Within ML-r²SCAN, AgBaMg3 (Pm, No. 6) is found to have a ħω_p of 3.5 eV.

Within ML-r²SCAN, the C impurity in Pd at T = 500 K is found to have a grain boundary segregation free energy of -0.3 eV.

niobium(V) oxynitride (NbON) (P21/c, No. 14) was studied in ML-HSE06, where its electronic contribution to the dielectric constant equals 8.

amorphous Si75Y15Ta10 oxynitride with 36% N was studied in an ML model of a learned potential, where its density equals 3.7 g cm⁻³.